Estimates from a network trained on simulations for possibly hypothetical materials (not first-principles results)

According to ML-DFT-r2SCAN, YSc4Ga15 in P4/mmm has a theoretical density of 6.27 g/cm3.
According to ML-r²SCAN+rVV10, ZnRu₁₆Br₃₁ in R3m, #160 has a theoretical density of 5.99 g/cm3.